Estimates from a network trained on simulations.

the junction between Ga0.5625In0.4375As and Al0.5In0.5As, strained to InP (001) was studied in ML-HSE06+SOC (remark: this method failed a lab check), where its conduction band step from In0.4375Ga0.5625As to In0.5Al0.5As equals 0.50 eV.
A (1 1 0) slab of brownmillerite-type Ca2GaMnO5 [Ima2] was studied in ML-DFT (r2SCAN), where its E_surf equals 1.30 J m⁻².
Al5Pt [P-62m] was studied in ML-DFT (r2SCAN), where its ω_p equals 5.91 eV.
A (2 1 0) slab of K2LiO4V [P21/c] was studied in ML-DFT (r2SCAN), where its ionization potential (IP) equals 5.24 eV.